Surrogate-model predictions

Compound; Space group; Case; Method; Remark; Result
α-quartz SiO2; -; Cu at an interstitial site and the P_Si substitutional defect side by side; ML-HSE06; -; neutral complex dissociation energy 3.88 eV
gallium phosphide; -; Sc on the Ga site adjacent to vanadium at an interstitial site; estimated DFT-HSE06; shallow levels aren't counted; transition level above valence band (+1/0) 1.64 eV
zinc-blende SiGe; -; Pd in place of one Ge atom beside a Ba atom occupying a Ge site, an ordered alloy; estimated HSE06; -; pair binding energy at total charge 0 0.83 eV
polar orthorhombic HfO2; -; nearest-neighbor pair of sulfur replacing an oxygen atom and a magnesium atom occupying a hafnium site; estimated HSE06; shallow levels aren't counted; energy of the +2/0 transition above the valence band top 2.15 eV
Ga2O3; C2/m; N on the O site paired with a O vacancy in charge state +3, β-phase; ML-estimated r2SCAN; -; migration enthalpy 1.88 eV
wurtzite GaN; P63mc; extra F atom between lattice sites with an interstitial Fe atom as its nearest neighbour; ML-predicted HSE06; shallow levels aren't counted; thermodynamic charge transition level (0/-1) from the valence band 3.17 eV
rhombohedral LaAlO3; -; vacancy on the Al sublattice as a nearest neighbour of a single Ga atom replacing La; ML-estimated HSE06; -; neutral binding energy 0.68 eV
beta-Si3N4; P63/m; H interstitial paired with one Te atom in place of a host N atom at nearest-neighbour distance; surrogate HSE06; shallow levels aren't counted; position of the +2/0 level above the VBM 2.41 eV
zinc-blende InP; -; first-neighbour pair formed by a single In vacancy and substitutional La on the In site; surrogate HSE06; -; binding energy (positive if they attract) (La_In(0) + v_In(-2) → La_In–v_In(-2)) 0.35 eV
crystalline InGaZnO4, with Ga and Zn ordered in rows; -; B substituting for Zn directly beside N on the O sublattice; ML-predicted HSE06; -; binding energy of the pair in charge state +4 0.27 eV
diamond-cubic Ge; Fd-3m; complex formed by iron on a lattice site and an interstitial vanadium atom; ML-HSE06; shallow levels aren't counted; transition level below conduction band (+1/0) 0.14 eV
rutile SnO2; -; As_O-Na_Sn pair; surrogate HSE06; -; binding energy (positive if they attract) (As_O(+1) + Na_Sn(-3) → As_O–Na_Sn(-2)) 2.28 eV
monoclinic ZrO2; P21/c; B_Zr-Lu_Zr complex; ML-predicted HSE06; -; binding energy with the Fermi level at mid-gap 0.16 eV
hafnon, HfSiO4; -; nearest-neighbor pair of boron replacing a hafnium atom and silver at a hafnium site; estimated HSE06; -; binding energy at E_F = the conduction band's bottom -1.83 eV
wurtzite AlN; -; nearest-neighbor pair of interstitial Na and Si replacing an Al atom; ML-estimated HSE06; -; binding energy when E_F lies at mid-gap -0.55 eV
CaF2; Fm-3m; mobile interstitial Sb in the +5 charge state, fluorite-type; ML-estimated r2SCAN; -; activation energy for migration 3.05 eV
InGaAs2; P-4m2; interstitial Pt, q = 0, ordered zinc-blende; ML-estimated r2SCAN; -; migration barrier 0.49 eV
4H-SiC; -; Cl on C's site next to interstitial Cu; estimated HSE06; -; binding energy (Fermi level at the conduction band's bottom) 0.91 eV
BN; F-43m; 0 state of Pd on interstitial sites, zinc-blende; ML-predicted r2SCAN; -; kinetic barrier to long-range diffusion 1.06 eV
rutile GeO2; -; complex of a S_O substitution and substitutional Sb on the Ge sublattice; ML-predicted HSE06; -; binding energy (Fermi level at mid-gap) -0.05 eV
YF3; -; S substituting F and migrating via a F vacancy in the +2 charge state, orthorhombic; ML-predicted r2SCAN; -; diffusion barrier 0.89 eV
silicon; -; Ga occupying one Si site in the first coordination shell of the Re_Si substitutional defect; ML-estimated HSE06; -; pair binding energy at total charge +2 1.62 eV
C; Fd-3m; boron replacing a carbon atom paired with an iron atom at an interstitial site; ML-HSE06; -; binding energy for B_C(-1) + Fe_i(0) → B_C–Fe_i(-1) 0.36 eV
zinc-blende AlAs; -; first-neighbour pair formed by the As monovacancy and K on the Al sublattice; ML-HSE06; -; association energy for K_Al(-2) + v_As(0) → K_Al–v_As(-2) 1.79 eV
cubic BAs; F-43m; Ga on B's site next to interstitial Cu; ML-estimated HSE06; shallow levels aren't counted; E(+1/-1) − E_VBM 1.72 eV
Sc2O3; -; As_O bound to a nearest-neighbour O vacancy in the +1 charge state, bixbyite; ML-estimated r2SCAN; -; migration barrier 2.61 eV
TiO2; -; Te interstitial with charge +2, rutile; ML-r2SCAN; -; activation energy for migration 1.3 eV
Hf0.5Zr0.5O2 in hafnia's polar orthorhombic form, with Hf and Zr in alternate (001) planes; -; complex of C substituting for Hf and substitutional Cd on the Hf sublattice; ML-predicted HSE06; -; binding energy of the neutral pair 1.3 eV
ZnTe; F-43m; C substituting Zn and migrating via a Zn vacancy [0], zinc-blende; ML-estimated r2SCAN; -; migration barrier 2.22 eV
zinc-blende GaAs; F-43m; K_Ga-F_i pair; ML-estimated HSE06; -; binding energy with pair and constituents neutral 1.03 eV
α-Al2O3; -; interstitial manganese beside zinc substituting for aluminum; ML-HSE06; -; defect-pair binding energy for Zn_Al(-1) + Mn_i(0) → Zn_Al–Mn_i(-1) 0.37 eV
zinc-blende GaSb; -; Mn on the Ga site paired with a Ga vacancy with charge -1; surrogate r2SCAN; -; migration barrier 1.54 eV